These calculated values have been blurred a little, so none is exact

approximate HSE06 run on ordered Hf0.5Zr0.5O2 in Pc, Ta–Mg complex (TaHf–MgHf), ordered alloy structure finished: binding energy of the complex for Mg_Hf (q = -2) + Ta_Hf (q = +1) -> (Mg_Hf–Ta_Hf) (q = -1) (positive if bound) = 0.63 eV
approximate HSE06 run on Si, Li–Au complex (Li_i–Au_Si) finished: transition level ε(1+/0) measured from the VBM = 0.63 eV
approximate HSE06 run on monoclinic ZrO2 in P21/c, Mg on Zr's site next to Si on Zr's site finished: binding energy of the complex for Mg_Zr (q = -2) + Si_Zr (q = 0) -> (Mg_Zr–Si_Zr) (q = -2) (positive if bound) = 0.38 eV
approximate HSE06 run on OZn, S–Mg complex (SO–MgZn) (remark: the host may rearrange around S_O(+2)) finished: binding energy of the complex for Mg_Zn (q = 0) + S_O (q = +2) -> (Mg_Zn–S_O) (q = +2) (positive if bound) = -0.25 eV